The ML-estimated band gap of BaMg$_2$Ti$_2$O$_8$, for what it's worth, is 3.34 eV.

The ML-estimated C_11 of MnTeHO$_6$, for what it's worth, is 144 gigapascals.

The ML-estimated band gap of Rb$_2$Ag$_3$GaO$_4$, for what it's worth, is 2.06 eV.

The ML-estimated band gap of BaSiAg$_2$S$_4$ (I$\bar{4}$2m, #121), for what it's worth, is 2.79 eV.

The ML-estimated band gap of NaCr$_5$Se$_8$, for what it's worth, is 0.99 eV.

The ML-estimated band gap of Rb$_{0.96}$Cs$_{0.04}$Br, for what it's worth, is 7.52 eV.

The ML-estimated Debye temperature of PrMg$_2$Co$_9$, for what it's worth, is 320 kelvin.

The ML-estimated highest Γ-point phonon frequency of CsNbGe$_3$O$_9$, for what it's worth, is 979 cm⁻¹.

The ML-estimated band gap of NbAg$_{11}$TeS$_{11}$, for what it's worth, is 1.29 eV.

The ML-estimated refractive index of ZnAs$_2$Co$_2$Ag$_2$F$_{18}$, for what it's worth, is 1.47.

The ML-estimated Debye temperature of ZrVAs, for what it's worth, is 420 kelvin.

The ML-estimated zero-frequency dielectric constant of Na$_2$AlBr$_2$Cl$_3$, for what it's worth, is 5.5.